ML estimates for real and hypothetical materials

* triclinic F3 Ho4 K5 Mg1 O16 Si4 (P-1): ML-r2SCAN shear modulus of elasticity 53 GPa
* monoclinic Ag4 Ca8 Cl23 Na3 (C2/m): ML-r2SCAN effective hole mass 9.5 m0
* glassy SiYLaON (25.5 at.% Si, 8.3 at.% Y, 2.2 at.% La, 58.9 at.% O and 5.1 at.% N): ML-HSE06 (remark: a learned potential made the glass) predicted bandgap with tail states 5.11 eV
* rhombohedral Ba1 Ca2 O8 V2 (R-3): ML-DD-r2SCANH with spin-orbit coupling predicted E_gap 6.61 eV
* cubic Al1 N1 Y3 (Pm-3m): ML-r2SCAN, quasi-harmonic to first order r2SCAN-calculated average linear thermal expansivity at T = 300 K 8.2 ppm/°C
* Ba2ZrSnO6 (I4/m): ML-r2SCAN formation enthalpy -3.06 eV per atom
* Be4Bi2Te3 (I41/amd), (101) surface: ML-r2SCAN+rVV10 work function Φ 4.69 eV
* tetragonal Cd1 I4 Zn1 (I41cd), (100) face: ML-r2SCAN surface energy 0.12 J/m2